Estimates for ideal, clean interfaces

- I4/mmm In(110) on Cmcm NbB(010): surrogate r2SCAN+rVV10 ideal work of separation (W_sep) 3.47 J/m²